{"compound": "P4/nmm TaMoN(001) on Pm-3m Mg3NF3(100)", "method": "ML-r2SCAN+rVV10 with HSE06 band edges", "remark": "this method failed a lab check", "n-type Schottky barrier height [eV]": 1.6}
{"compound": "Ta(110) (Im-3m) contact on AlInN2(010) (Pmc21) [wurtzite (10-10)]", "method": "ML-r2SCAN+rVV10 with HSE06 band edges", "remark": "this method failed a lab check", "n-type Schottky barrier height [eV]": 0.3}
{"compound": "P63/mmc Ta2AlC(0001) on I-42d MgGeP2(110)", "method": "ML-r2SCAN+rVV10 with HSE06 band edges", "remark": "this method failed a lab check", "n-type Schottky barrier height [eV]": 0.7}
{"compound": "P63/mmc TaS2(0001) on Pbam PbZrO3(011)", "method": "ML-r2SCAN+rVV10 with HSE06 band edges", "remark": "this method failed a lab check", "n-type Schottky barrier height [eV]": 2.7}
{"compound": "YGe(111) (Cmcm) contact on InP(110) (F-43m), fit 4", "method": "ML-r2SCAN+rVV10 with HSE06 band edges", "remark": "this method failed a lab check", "n-type Schottky barrier height [eV]": 0.3}
{"compound": "HoTl(110) (Pm-3m) contact on Li2S(111) (Fm-3m)", "method": "ML-r2SCAN+rVV10 with HSE06 band edges", "remark": "this method failed a lab check; 4f levels left out", "n-type Schottky barrier height [eV]": 1.1}
{"compound": "ScAs(100) (Fm-3m) contact on NaBr(100) (Fm-3m)", "method": "ML-r2SCAN+rVV10 with HSE06 band edges", "remark": "this method failed a lab check", "n-type Schottky barrier height [eV]": 2.0}
{"compound": "I4/mmm NbGa3(001) on F-43m AlP(110)", "method": "ML-r2SCAN+rVV10 with HSE06 band edges", "remark": "this method failed a lab check", "n-type Schottky barrier height [eV]": 0.7}
{"compound": "Nb2Se(100) (C2/m) contact on MgS(100) (Fm-3m), fit 2", "method": "ML-r2SCAN+rVV10 with HSE06 band edges", "remark": "this method failed a lab check", "n-type Schottky barrier height [eV]": 1.3}
{"compound": "Mo2C(010) (Pbcn) contact on As2Te3(100) (C2/m)", "method": "ML-r2SCAN+rVV10 with HSE06 band edges", "remark": "this method failed a lab check", "n-type Schottky barrier height [eV]": 0.3}
{"compound": "Au(111) (Fm-3m) contact on GaN(10-10) (P63mc)", "method": "ML-r2SCAN+rVV10 with HSE06 band edges", "remark": "this method failed a lab check", "n-type Schottky barrier height [eV]": 1.5}
{"compound": "Sb2Te(0001) (P-3m1) contact on CaZrO3(001) (Pnma), fit 2", "method": "ML-r2SCAN+rVV10 with HSE06 band edges", "remark": "this method failed a lab check", "n-type Schottky barrier height [eV]": 2.7}